| compound | space group | functional | magnetization [T] |
|---|---|---|---|
| Pb12V10NbTcO36 | Fmm2 | ML-r²SCAN | 0.07 |